Surrogate-model predictions

At the ML-r2SCAN+rVV10 level, C2/m CuAl(11$\bar{2}$)/P6/mmm MgB$_2$(10$\bar{1}$1) shows a work of interfacial separation of 2.6 J/m^2.
According to ML-r2SCAN+rVV10, P6222 NbGe2(0001) on Fm-3m SrCl2(111) (remark: this method failed a lab check: work of separation) has a work of interfacial separation of 1 J/m^2.
At the ML-r2SCAN+rVV10 level, Pmn2$_1$ Ag$_3$AsS$_4$(010)/Ibam Ba$_2$ZnAs$_2$(110) shows a work of interfacial separation of 1 J/m^2.
At the ML-r2SCAN+rVV10 level, Pm$\bar{3}$m MgAu(100)/Ia$\bar{3}$ AgSbF$_6$(100) (remark: this method failed a lab check: work of separation) shows a work of interfacial separation of 4 J/m^2.
At the ML-r2SCAN+rVV10 level, P2$_1$/c As$_2$Se$_3$(010)/Pbca PdSe$_2$(001) shows a work of interfacial separation of 0.3 J/m^2.
At the ML-r2SCAN+rVV10 level, C2/m Ni$_3$Sn$_4$(100)/Cmcm CrB(021) shows a work of interfacial separation of 3.5 J/m^2.
At the ML-r2SCAN+rVV10 level, C2/m TaSb$_2$(10$\bar{1}$)/Pm$\bar{3}$m TmAu(110) shows a work of interfacial separation of 1.8 J/m^2.
According to ML-r2SCAN+rVV10, P$\bar{6}$2m Pt$_2$Ge(10$\bar{1}$0)/P6$_3$/m Ti$_3$Se$_4$(10$\bar{1}$0) has a work of interfacial separation of 1.9 J/m^2.